Surrogate-model predictions

According to ML-r2SCAN+rVV10, Cmce CoGe2(110) on 4H SiC(0001)A (remark: this method failed a lab check: work of separation) has a work of separation of 3.9 J/m².

According to ML-r2SCAN+rVV10, an AlB2-type YSi<sub>2</sub> (10-10)/ZrRu (110) stack has a work of separation of 3.1 J/m².